C14H8CuN6O2 (P-1)
functional: ML-r2SCAN+rVV10
m_e*: 19 m₀